Estimates, from a fitted model

# ML-estimated phononic thermal conductivity [W/(m K)]; ML-estimated fusion temperature [K]; ML-estimated highest phonon frequency [cm⁻¹]
Sr₃CrFeSb₅: 1.30, 1309, 239
CuFeCO: 7.4, 1299, 1118
GdGeBi3Te7: 0.55, 966, 163
SiAg2Se3: 0.291, 934, 457
MgMn₃: 8.5, 1328, 312
Al₅H₇S: 6.0, 689, 1720
Ta₀.₇Fe₁.₃P (Pnma): 8.5, 1830, 466
Cu0.01Bi1.7Sb0.3S3: 0.86, 977, 312
LaInBi₂: 1.54, 1047, 126
La₀.₈₉Cr₄Sb₁₀.₈₁₈Sn₁.₂₀₂: 1.44, 1156, 228
ScAuIn: 4.60, 1413, 214
Ga₀.₉₉Cu₀.₅S₃.₀₁: 5.5, 988, 431
SrLi₂Te₂: 3.11, 1445, 297
Ba₄SmP₁₂: 1.25, 1450, 470
LuSi₇Zn₃: 5.2, 1129, 397
La0.21Ce0.79Co2P2: 5.7, 1654, 395